Estimates, from a fitted model

# ML-estimated energy gap [eV]; ML-estimated Debye temperature θ_D [kelvin]; ML-estimated thermal conductivity [W/(cm K)]
Cu0.1Ag0.9YbS2: 2.0 217 0.0109
CaH6N2Cl2: 6.2 360 0.0200
K2InGaTe4: 1.6 157 0.0083
BaCdGeS4 (space group Ama2): 3.3 227 0.0109
AgBiMnS3: 1.1 200 0.0053
Ba2Mo7HO14: 0.71 401 0.0303
RbLi2P: 1.7 304 0.0272
KAgS0.1Te0.9: 1.4 170 0.0069